All values below are estimates from a machine-learned model of what the named method would give, not calculations or measurements. Some random noise has been added.

Entry for interstitial Cr directly beside Y substituting for Zn in zinc-blende ZnS: estimated HSE06 pairing energy (isolated neutral defects minus neutral pair, positive if bound) = 0.8 eV.
The estimated HSE06 result for the binding energy (neutral pair relative to its separate neutral parts, positive if bound) of substitutional Be on the In site next to one Ca atom in place of a host In atom in bixbyite In2O3 is 0.3 eV.
Result for the Ag_i defect immediately neighbouring the Cl interstitial in zinc-blende GaSb, estimated HSE06 level, pairing energy (isolated neutral defects minus neutral pair, positive if bound): 1.01 eV.
For reference, the estimated HSE06 defect-pair binding energy for a complex of Pt at an interstitial site and one W atom in place of a host Zr atom at nearest-neighbour separation in ZrO2 (P21/c) (remark: all defects neutral) is 3.2 eV.
